Rough figures, taken from calculations and perturbed at random.

The approximate DFT-r2SCAN result for the impurity transfer energy from bulk GaN to bulk Al0.25Ga0.75N of iron sitting on aluminum or gallium sites where the Al0.25Ga0.75N layer meets the underlying GaN(0001) (2.85·10¹⁴ at./cm²) is 0.01 eV.
Entry for the V(S)–V(Zn) pair in cubic ZnS (remark: the host may rearrange around v_S–v_Zn(+2)): approximate DFT-HSE06 (0/2+) charge transition level below the CBM = about 2.72 eV.
Within approximate r2SCAN+rVV10 with HSE06 band edges, the band offset VBM(PtSe2) − VBM(ZrSe2) for a ZrSe2/PtSe2 heterobilayer (remark: this method failed a lab check: barrier for holes) comes to about 0.0 eV.
Our approximate DFT-r2SCAN estimate of the segregation energy per defect for the Cu Σ11(113) GB in a 2× supercell with a loose-site vacancy and S substituting for Cu at the tight site is about -0.35 eV.
If approximate r2SCAN+rVV10 with HSE06 band edges is used for Si(111) on Cu2MgSiSe4(010), the resulting band offset CBM(Si) − CBM(Cu2MgSiSe4) is about -0.09 eV.
Approximate DFT-HSE06 predicts the metastable (0/1+) charge transition level below the CBM for the In(Cd)–In(Cd) pair in zinc-blende CdTe (F-43m) to be about -0.35 eV.
Based on approximate DFT-r2SCAN, the interfacial segregation energy relative to bulk AlAs for scandium sitting on aluminum or gallium sites where the AlAs layer meets the underlying GaAs(001) (1.56·10¹⁴ at./cm²) is estimated at about 0.06 eV.
In the approximate DFT-HSE06 description of the V(Hf)–H(i) pair in hafnon (HfSiO4), the metastable (1−/0) charge transition level below the CBM is 5.91 eV.
Approximate DFT-r2SCAN | the C(S)–C(S) pair in 2H-WS2 (P63/mmc) | (2−/1−) charge transition level above the VBM | about 1.03 eV
